Ag3SnPd3Pt9 [P3m1], (10-10) surface | ML-r²SCAN | surface energy σ 1.53 J m-2